Estimated by a model fitted to DFT

compound; space group; case; method; remark; result
o-HfO₂; Pca2₁; interstitial Cu atom complexed with Ti substituting for Hf (Cuᵢ–Ti(Hf)); ML-HSE06; shallow levels aren't counted; ε(0/-1) − Ev 4.96 eV
4H-SiC; P63mc; interstitial Fe next to interstitial O; ML-predicted HSE06; shallow levels aren't counted; ε(+1/0) − Ev 1.99 eV
AlN; -; interstitial Fe atom complexed with Ga substituting for Al (Feᵢ–Ga(Al)); estimated HSE06; shallow levels aren't counted; ε(+2/+1) − Ev 1.21 eV
2H-WSe2; P63/mmc; Be on W's site next to Fe on W's site; ML-estimated HSE06; shallow levels aren't counted; ε(-2/-3) − Ev 1.15 eV
HfSiO4; I41/amd; Be on Hf's site next to interstitial Cu; ML-HSE06; shallow levels aren't counted; ε(+2/+1) − Ev 0.11 eV
quartz-type GeO₂; -; interstitial Cl atom complexed with a vacancy on the Ge sublattice (Clᵢ–V(Ge)); ML-estimated HSE06; shallow levels aren't counted; ε(0/-1) − Ev 3.29 eV
m-ZrO₂; -; Mn substituting for Zr complexed with Ba substituting for Zr (Mn(Zr)–Ba(Zr)); ML-predicted HSE06; shallow levels aren't counted; ε(+2/+1) − Ev 0.45 eV
alpha-quartz SiO₂; P3₂21; Ca substituting for Si complexed with C substituting for O (Ca(Si)–C(O)); ML-estimated HSE06; shallow levels aren't counted; ε(0/-1) − Ev 4.6 eV
HfZrO₄; Pc; interstitial Fe atom complexed with Al substituting for Hf (Feᵢ–Al(Hf)), atomically ordered alloy; ML-HSE06; shallow levels aren't counted; ε(-2/-3) − Ev 5.43 eV
theta-Al₂O₃; -; Se substituting for O complexed with Mg substituting for Al (Se(O)–Mg(Al)); surrogate HSE06; shallow levels aren't counted; ε(+2/+1) − Ev 0.95 eV
Si; -; interstitial Mn atom complexed with Pt at a substitutional site (Mnᵢ–Pt(Si)); ML-predicted HSE06; shallow levels aren't counted; ε(+2/+1) − Ev 0.04 eV
cubic diamond (C); -; interstitial Fe atom complexed with a vacancy (Feᵢ–V(C)); ML-predicted HSE06; shallow levels aren't counted; ε(-1/-2) − Ev 4.71 eV
rutile TiO₂; -; Se substituting for O complexed with F substituting for O (Se(O)–F(O)); ML-estimated HSE06; shallow levels aren't counted; ε(+3/+1) − Ev 1.18 eV
rhombohedral LaAlO₃; R-3c; Al self-interstitial complexed with Sb substituting for La (Alᵢ–Sb(La)); surrogate HSE06; shallow levels aren't counted; ε(+5/+3) − Ev 2.3 eV
2H-MoS₂; P6₃/mmc; Se substituting for S complexed with B substituting for Mo (Se(S)–B(Mo)); ML-HSE06; shallow levels aren't counted; ε(-1/-2) − Ev 0.69 eV
zinc-blende SiGe; -; interstitial O atom complexed with an interstitial N atom (Oᵢ–Nᵢ), atomically ordered alloy; ML-predicted HSE06; shallow levels aren't counted; ε(+1/0) − Ev 0.48 eV
zinc-blende GaAs; F-43m; Na on Ga's site next to Re on Ga's site; ML-predicted HSE06; shallow levels aren't counted; ε(0/-1) − Ev 0.76 eV
β-Ga₂O₃; -; O self-interstitial complexed with Y substituting for Ga (Oᵢ–Y(Ga)); estimated HSE06; shallow levels aren't counted; ε(0/-2) − Ev 2.98 eV
zinc-blende ZnS; -; Sn substituting for Zn complexed with Sn substituting for Zn (Sn(Zn)–Sn(Zn)); ML-HSE06; shallow levels aren't counted; ε(+2/0) − Ev 1.94 eV
ceria (CeO₂); -; interstitial Cr atom complexed with Mo substituting for Ce (Crᵢ–Mo(Ce)); ML-predicted HSE06; shallow levels aren't counted; ε(+2/+1) − Ev 2.63 eV
Ge; -; S at a substitutional site complexed with Li at a substitutional site (S(Ge)–Li(Ge)); surrogate HSE06; shallow levels aren't counted; ε(+1/-1) − Ev 0.16 eV
sinoite (Si₂N₂O); -; interstitial Ni atom complexed with an interstitial Li atom (Niᵢ–Liᵢ); ML-estimated HSE06; shallow levels aren't counted; ε(+1/-1) − Ev 4.73 eV
GaN; -; interstitial F atom complexed with C substituting for Ga (Fᵢ–C(Ga)); ML-HSE06; shallow levels aren't counted; ε(+2/+1) − Ev 0.46 eV
ZnTe; -; interstitial F atom complexed with N substituting for Te (Fᵢ–N(Te)); ML-predicted HSE06; shallow levels aren't counted; ε(0/-2) − Ev 0.78 eV